Estimates for ideal, clean interfaces

According to ML-predicted r2SCAN+rVV10, orthorhombic CrB(111)/TiSi2(001) [Cmcm] has an interfacial work of separation of 3.45 J m-2.
At the ML-predicted r2SCAN+rVV10 level, hexagonal WN(10-10)/tetragonal Cu2CdSnS4(001) (remark: this method failed a lab check: work of separation) shows an interfacial work of separation of 0.63 J m-2.
At the ML-predicted r2SCAN+rVV10 level, Cmcm Zr3AlN(021) on P4/mmm TaRu(101) shows an interfacial work of separation of 4.17 J m-2.
At the ML-predicted r2SCAN+rVV10 level, P6/mmm ThNi2(10-10) on Fm-3m LaMg3(110) shows an interfacial work of separation of 3.14 J m-2.
At the ML-predicted r2SCAN+rVV10 level, tetragonal Ti4O5(001)/cubic SiC2N4(100) (remark: this method failed a lab check: work of separation) shows an interfacial work of separation of 1.69 J m-2.
At the ML-predicted r2SCAN+rVV10 level, R-3m KDyS2(0001) on Fm-3m Be2C(111) shows an interfacial work of separation of 0.15 J m-2.
According to ML-predicted r2SCAN+rVV10, Fm-3m KI(100) on I4/mmm Sr4As2O(001) has an interfacial work of separation of 0.57 J m-2.
According to ML-predicted r2SCAN+rVV10, fcc Pt(111)/tetragonal Sn(101) has an interfacial work of separation of 3.27 J m-2.
At the ML-predicted r2SCAN+rVV10 level, Fm-3m Ag(100) on I4/mmm MoSi2(101) shows an interfacial work of separation of 2.38 J m-2.
At the ML-predicted r2SCAN+rVV10 level, bcc Mo(100)/cubic LaTe(100) shows an interfacial work of separation of 2.53 J m-2.
According to ML-predicted r2SCAN+rVV10, tetragonal SnO2(110)/wurtzite-derived Mg2PN3(100) has an interfacial work of separation of 1.1 J m-2.
At the ML-predicted r2SCAN+rVV10 level, Cmcm YGe3(010) on P21/c NdS2(010) (remark: this method failed a lab check: work of separation) shows an interfacial work of separation of 1.98 J m-2.
According to ML-predicted r2SCAN+rVV10, TaN(11-20) [P-6m2]/cubic TmAu(111) has an interfacial work of separation of 3.21 J m-2.
At the ML-predicted r2SCAN+rVV10 level, R-3m Sb(0001) on Pm-3m YAg(111) shows an interfacial work of separation of 2.19 J m-2.
At the ML-predicted r2SCAN+rVV10 level, Fd-3m Si(100) on R-3c Ga2O3(01-12) shows an interfacial work of separation of 2.1 J m-2.
According to ML-predicted r2SCAN+rVV10, orthorhombic Pt2Ge3(100)/trigonal Ac2O3(0001) (remark: this method failed a lab check: work of separation) has an interfacial work of separation of 1.22 J m-2.
According to ML-predicted r2SCAN+rVV10, P63/mmc Zr3Al3C5(0001) on Fd-3m LaMg2(111) has an interfacial work of separation of 2.14 J m-2.
According to ML-predicted r2SCAN+rVV10, cubic Fe4N(100)/α-Li3N(10-10) (remark: this method failed a lab check: work of separation) has an interfacial work of separation of 2.38 J m-2.
At the ML-predicted r2SCAN+rVV10 level, trigonal BiPO4(10-10)/rhombohedral Sb2Te2Se(0001) shows an interfacial work of separation of 0.16 J m-2.
At the ML-predicted r2SCAN+rVV10 level, P63/mmc Mg(10-10) on Fm-3m Rb2S(111) (remark: this method failed a lab check: work of separation) shows an interfacial work of separation of 0.34 J m-2.
According to ML-predicted r2SCAN+rVV10, hexagonal TaSi2(10-11)/hexagonal LiPd(10-11) has an interfacial work of separation of 3.09 J m-2.
At the ML-predicted r2SCAN+rVV10 level, half-Heusler NbFeSb(110)/olivine-type BeAl2O4(100) shows an interfacial work of separation of 1.41 J m-2.
At the ML-predicted r2SCAN+rVV10 level, P42/n Ag4SiO4(111) on Fm-3m HfO2(110) shows an interfacial work of separation of 1.54 J m-2.
At the ML-predicted r2SCAN+rVV10 level, the CoAl(110)/Sc-terminated ScB2(11−21) interface (remark: this method has passed no lab check, and failed one on pairs that react) shows an interfacial work of separation of 2.33 J m-2.